formula, symmetry, system, functional, remark, ε(0/−) − E_v [eV]
Sr3In2P4, C2/c, P self-interstitial (P_i), ML-HSE06 hybrid DFT, further charges may be stable, 0.75
CuMg2InS4, I-42m, substitutional Li impurity at the Mg site (Li_Mg), ML-r2SCAN with HSE06 band edges, further charges may be stable, 0.65
niobium trisulfide, P21/c, substitutional N impurity at the S site (N_S), ML-r2SCAN+rVV10 with HSE06 band edges, further charges may be stable, 0.92
scandium zirconate, P1, antisite Zr on the Sc sublattice (Zr_Sc), ML-HSE06 hybrid DFT, further charges may be stable, 5.12